Estimates, from a fitted model

# ML-estimated atomic volume Ω [Å^3]; ML-estimated melting point T_m [kelvins]
BaFe2Pd3O10 12.5 1400
Ba2LaTaO6 16.1 2600
RbAs4HO12 13.4 890
BaVNiP2Ge9 18.9 1100
H3RhN6O12 11.4 390
LiZn4(BN2)3 11.0 1400
Bi2B3Pb3S6F9 18.0 840
monoclinic BTe3AsH9F3 (P21/m) 15.5 420
CuH2In4N4 14.0 1200
NaHf2CrF11 14.5 1200
KCa4Mo2N7 16.2 1600
cubic TmOs (Pm-3m) 19.0 2400
Rh21B6Sb2 12.7 1600
tetragonal Sr11Ru4O24 (I41) 14.0 1700
NaErZnWO6 11.7 1500
Mn2V2Ca2O9 12.8 1500
NaSr 48 620
GeBe5 9.8 1500
KHo3Ge2O8F2 13.8 1900
Mn4O5 11.0 1800
GdLu3MgIn9 24 1300
Ni0.84Rh0.16B2 7.9 1700
Rb2NiTe2 36 970
Na4Ta9P6O39 13.3 1600